Properties predicted by machine learning for real and hypothetical materials (not calculations):

Calculations on the tantalum(111)/lanthanum oxyfluoride (101) contact with ML-r²SCAN+rVV10 with HSE06 band edges (remark: this method failed a lab check) yield an electron barrier of 2.2 eV.
With ML-r²SCAN+rVV10 with HSE06 band edges, we obtain for the fcc cobalt(100)/c-BN(110) contact (remark: this method failed a lab check) an electron barrier of 3.0 eV.
Calculations on the thorium(100)/nickel ferrite (100) [spinel (110)] contact with ML-r²SCAN+rVV10 with HSE06 band edges (remark: this method failed a lab check) yield an electron barrier of 0.9 eV.
With ML-r²SCAN+rVV10 with HSE06 band edges, we obtain for the Mo₃B₂(100)/ZrGeTe₄(010) contact (remark: this method failed a lab check) an electron barrier of 0.3 eV.
With ML-r²SCAN+rVV10 with HSE06 band edges, we obtain for Ccce AuSn4(010) on I41/amd HfSiO4(100) (remark: this method failed a lab check) an electron barrier of 2.5 eV.
Calculations on the titanium nitride (100)/Sr₂Sn(100) contact with ML-r²SCAN+rVV10 with HSE06 band edges (remark: this method failed a lab check) yield an electron barrier of 0.4 eV.
With ML-r²SCAN+rVV10 with HSE06 band edges, we obtain for Fm-3m ScAs(100) on Fm-3m PbS(100) (remark: this method failed a lab check) an electron barrier of -0.1 eV.
With ML-r²SCAN+rVV10 with HSE06 band edges, we obtain for the TiAlN₂(001) [rock salt (100)]/barium metaplumbate (001) contact (remark: this method failed a lab check) an electron barrier of -0.8 eV.
With ML-r²SCAN+rVV10 with HSE06 band edges, we obtain for Cmcm TiSi2(010) on Fm-3m Li3Sb(111) (remark: this method failed a lab check) an electron barrier of 0.6 eV.
With ML-r²SCAN+rVV10 with HSE06 band edges, we obtain for P42/mnm RuO2(110) on R-3m CaGa2As2(10-14) (remark: this method failed a lab check) an electron barrier of 0.9 eV.
Calculations on P-6m2 MoP(0001) on Fm-3m CaS(100) with ML-r²SCAN+rVV10 with HSE06 band edges (remark: this method failed a lab check) yield an electron barrier of 0.4 eV.
Calculations on the cobalt disilicide (111)/copper aluminum diselenide (103) contact with ML-r²SCAN+rVV10 with HSE06 band edges (remark: this method failed a lab check) yield an electron barrier of 1.2 eV.
Calculations on Fm-3m CoSi2(111) on R3m InGaZnO4(11-20) with ML-r²SCAN+rVV10 with HSE06 band edges (remark: this method failed a lab check) yield an electron barrier of -0.1 eV.
With ML-r²SCAN+rVV10 with HSE06 band edges, we obtain for the tantalum diarsenide (100)/cubic cadmium sulfide (110) contact (remark: this method failed a lab check) an electron barrier of 0.2 eV.
Calculations on the ruthenium dioxide (110)/YCuS₂(100) contact with ML-r²SCAN+rVV10 with HSE06 band edges (remark: this method failed a lab check) yield an electron barrier of 2.0 eV.
With ML-r²SCAN+rVV10 with HSE06 band edges, we obtain for the Mo₃Te₄(10-11)/molybdenum trioxide (100) contact (remark: this method failed a lab check) an electron barrier of 0.3 eV.
Calculations on the Nb₃B₄(001)/indium fluoride (01-12) contact with ML-r²SCAN+rVV10 with HSE06 band edges (remark: this method failed a lab check) yield an electron barrier of 0.3 eV.
Calculations on the sodium(100)/zirconium silicate (100) contact with ML-r²SCAN+rVV10 with HSE06 band edges (remark: this method failed a lab check) yield an electron barrier of 1.0 eV.
Calculations on the YRh₂(110)/AlGaN₂(010) [wurtzite (10-10)] contact, lattice match 2 with ML-r²SCAN+rVV10 with HSE06 band edges (remark: this method failed a lab check) yield an electron barrier of 2.2 eV.
Calculations on the chromium aluminum carbide (0001)/disilicon dinitride oxide (100) contact with ML-r²SCAN+rVV10 with HSE06 band edges (remark: this method failed a lab check) yield an electron barrier of 3.8 eV.
Calculations on Fm-3m Ag(111) on I-42d CuBSe2(110) with ML-r²SCAN+rVV10 with HSE06 band edges (remark: this method failed a lab check) yield an electron barrier of 1.4 eV.
With ML-r²SCAN+rVV10 with HSE06 band edges, we obtain for I4/mmm Gd2BiO2(001) on I41/a SrWO4(001) (remark: this method failed a lab check; 4f levels left out) an electron barrier of 0.8 eV.
With ML-r²SCAN+rVV10 with HSE06 band edges, we obtain for Pmmn TaNi3(100) on Pnma BaSi2O5(100) (remark: this method failed a lab check) an electron barrier of 2.0 eV.
With ML-r²SCAN+rVV10 with HSE06 band edges, we obtain for the actinium(111)/SrCaSi(001) contact (remark: this method failed a lab check) an electron barrier of 0.3 eV.
Calculations on the ruthenium aluminide (100)/bismuth indate (110) contact with ML-r²SCAN+rVV10 with HSE06 band edges (remark: this method failed a lab check) yield an electron barrier of 1.9 eV.
With ML-r²SCAN+rVV10 with HSE06 band edges, we obtain for the PrCd(110)/hexagonal cadmium selenide (0001)A [4H polytype] contact (remark: this method failed a lab check; 4f levels left out) an electron barrier of -0.2 eV.
With ML-r²SCAN+rVV10 with HSE06 band edges, we obtain for the tantalum(110)/boron phosphide (110) contact (remark: this method failed a lab check) an electron barrier of 1.0 eV.
Calculations on the diniobium carbide (201)/nickel oxide (100) contact with ML-r²SCAN+rVV10 with HSE06 band edges (remark: this method failed a lab check) yield an electron barrier of 2.4 eV.
With ML-r²SCAN+rVV10 with HSE06 band edges, we obtain for the cobalt distannide (110)/germanium monoxide (100) (Pnma) contact (remark: this method failed a lab check) an electron barrier of 1.1 eV.
With ML-r²SCAN+rVV10 with HSE06 band edges, we obtain for the niobium-germanium(111)/lead zirconate (100) contact (remark: this method failed a lab check) an electron barrier of 1.5 eV.
With ML-r²SCAN+rVV10 with HSE06 band edges, we obtain for the silver subfluoride (10-10)/germanium selenide (100) contact, lattice match 3 (remark: this method failed a lab check) an electron barrier of 0.8 eV.
Calculations on the tantalum arsenide (103)/iron ditelluride (111) (Pa-3) contact, lattice match 3 with ML-r²SCAN+rVV10 with HSE06 band edges (remark: this method failed a lab check) yield an electron barrier of 0.1 eV.